TaN(10-11) (P-62m)/tetragonal AgInS2(101) by ML-r²SCAN+rVV10 with HSE06 band edges (remark: this method failed a lab check) → electron barrier 0.07 eV
C49 ZrSi2(001)/orthorhombic TaVO5(100) by ML-r²SCAN+rVV10 with HSE06 band edges (remark: this method failed a lab check) → electron barrier 0.02 eV
fcc Au(111)/rhombohedral BiI3(0001) by ML-r²SCAN+rVV10 with HSE06 band edges (remark: this method failed a lab check) → electron barrier -0.01 eV
Pnma SrNbO3(101) on R-3c AlF3(01-12) by ML-r²SCAN+rVV10 with HSE06 band edges (remark: this method failed a lab check) → electron barrier 2.27 eV
α2-Ti3Al(0001)/M'-GdTaO4(001) by ML-r²SCAN+rVV10 with HSE06 band edges (remark: this method failed a lab check; 4f levels left out) → electron barrier 1.19 eV
hexagonal PtSn(10-11)/trigonal BaMg2Bi2(0001) by ML-r²SCAN+rVV10 with HSE06 band edges (remark: this method failed a lab check) → electron barrier 0.54 eV
Fm-3m Cu(100) on I4/mmm Ca2ZnN2(001) by ML-r²SCAN+rVV10 with HSE06 band edges (remark: this method failed a lab check) → electron barrier 0.81 eV
monoclinic Pd7Se2(001)/tetragonal BaTiO3(100) by ML-r²SCAN+rVV10 with HSE06 band edges (remark: this method failed a lab check) → electron barrier 0.50 eV
tetragonal TiAl(110)/chalcopyrite AgGaTe2(110) by ML-r²SCAN+rVV10 with HSE06 band edges (remark: this method failed a lab check) → electron barrier 0.32 eV
P63/mmc AuSn(10-10) on I4/mmm Ca4P2O(001), fit 2 by ML-r²SCAN+rVV10 with HSE06 band edges (remark: this method failed a lab check) → electron barrier 0.81 eV
cubic HoTl(100)/tetragonal CuGaS2(110) by ML-r²SCAN+rVV10 with HSE06 band edges (remark: this method failed a lab check; 4f levels left out) → electron barrier 0.80 eV
cubic TiN(100)/trigonal Ho2O2Se(0001) by ML-r²SCAN+rVV10 with HSE06 band edges (remark: this method failed a lab check; 4f levels left out) → electron barrier 0.83 eV
hexagonal NiAs(10-10)/cubic AgBr(110), lattice match 2 by ML-r²SCAN+rVV10 with HSE06 band edges (remark: this method failed a lab check) → electron barrier 1.05 eV
Fm-3m Pt(110) on Fm-3m PbSe(110) by ML-r²SCAN+rVV10 with HSE06 band edges (remark: this method failed a lab check) → electron barrier -0.03 eV
TaN(10-11) (P-62m)/cubic KCl(100) by ML-r²SCAN+rVV10 with HSE06 band edges (remark: this method failed a lab check) → electron barrier 1.75 eV
cubic SrTl(100)/zircon-type HfSiO4(110) by ML-r²SCAN+rVV10 with HSE06 band edges (remark: this method failed a lab check) → electron barrier 1.59 eV
tetragonal TiAlN2(001) [rock salt (100)]/trigonal SrZn2P2(10-11) by ML-r²SCAN+rVV10 with HSE06 band edges (remark: this method failed a lab check) → electron barrier 0.16 eV
cubic VH2(111)/tetragonal LaCuOSe(102) by ML-r²SCAN+rVV10 with HSE06 band edges (remark: this method failed a lab check) → electron barrier 1.74 eV
I41/amd Mo2N(001) on I41/amd HfSiO4(110) by ML-r²SCAN+rVV10 with HSE06 band edges (remark: this method failed a lab check) → electron barrier 2.14 eV
C15 ZrW2(111)/rhombohedral RbTmS2(10-14), lattice match 2 by ML-r²SCAN+rVV10 with HSE06 band edges (remark: this method failed a lab check; 4f levels left out) → electron barrier 0.52 eV
Fm-3m Co2MnSi(110) on P63/mmc InSe(0001), fit 2 by ML-r²SCAN+rVV10 with HSE06 band edges (remark: this method failed a lab check) → electron barrier 0.13 eV
monoclinic Ta2Se3(10-1)/hexagonal LiO(0001) by ML-r²SCAN+rVV10 with HSE06 band edges (remark: this method failed a lab check) → electron barrier 3.42 eV
cubic NiAl(111)/cubic InP(110) by ML-r²SCAN+rVV10 with HSE06 band edges (remark: this method failed a lab check) → electron barrier 0.35 eV
rhombohedral Bi(0001)/orthorhombic YF3(101) by ML-r²SCAN+rVV10 with HSE06 band edges (remark: this method failed a lab check) → electron barrier 3.49 eV